# Properties predicted by machine learning for materials that may not exist (not calculations)

orthorhombic Nb2O4(CrO4) [#62] by ML-r2SCAN+rVV10 => estimated band-gap energy 1.92 eV
hexagonal AlN(10-10) on top of cubic SiC2N4(100) by ML-r2SCAN+rVV10 with HSE06 band edges => VBO (AlN − SiC2N4) -0.01 eV
monoclinic LaNbO4(22-1) on top of monoclinic TaON(100) by ML-r2SCAN+rVV10 with HSE06 band edges => VBO (LaNbO4 − TaON) -1.11 eV
amorphous Co59B10Fe25Y6 by ML-r²SCAN (remark: a learned potential made the glass) => dens. 7.81 g cm⁻³
amorphous Sb22Te78 by ML-HSE06 (remark: a learned potential made the glass) => estimated band gap (tail states excluded) 1.06 eV
a-Ge43Sb10Se26Si5Te16 by an ML model of a learned potential => dens. 4.87 g cm⁻³
triclinic ordered Ga1.75Al0.25O3 [#2], Cr_Al by ML-r2SCAN with HSE06 band edges (remark: further charges may be stable) => transition level ε(0/+) measured from the VBM 2.11 eV
cubic ordered La4NiTe1.5S1.5 [#221] by ML-r2SCAN+rVV10 => compression modulus 68 GPa
orthorhombic Pd8AgGe2 [#71] by ML-r²SCAN => estimated band-gap energy 0.00 eV
cubic YSe(100) on an orthorhombic Sb2S3(101) substrate by ML-r2SCAN+rVV10 with HSE06 band edges (remark: this method failed a lab check) => n-SBH 0.23 eV
KMo6Se7 [R-3], (10-11) surface by an ML model of the study of adsorption in HSE06 (starting from r2SCAN's structures) => energy of adsorption of CO from the Heyd–Scuseria–Ernzerhof (HSE06) functional -1.12 eV
tetragonal AgMgCdInSe4 [#82], neutral V_Ag, Ag-rich by ML-r2SCAN+rVV10 => defect formation enthalpy ΔH_f 1.13 eV
InGaAs (In fraction 0.8125)–In0.625Ga0.375As0.4375P0.5625 heterointerface, (001) orientation, at the in-plane lattice constant of InP by ML-HSE06+SOC (remark: this method failed a lab check) => VBO (In0.8125Ga0.1875As − In0.625Ga0.375As0.4375P0.5625) 0.26 eV
Si0.875Sn0.125/Si0.4375Ge0.5Sn0.0625 on Si0.75Ge0.25(001) by ML-HSE06+SOC (remark: this method failed a lab check) => CBO (Si0.4375Ge0.5Sn0.0625 − Si0.875Sn0.125) 0.19 eV
a-HfSrOxNy (Hf:Sr = 57:43, O:N = 51:49) by ML-r²SCAN (remark: a learned potential made the glass) => ε_s 17.0
orthorhombic CaCuP [#62], Cu_i by ML-r2SCAN with HSE06 band edges (remark: further charges may be stable) => transition level ε(0/+) measured from the VBM 0.35 eV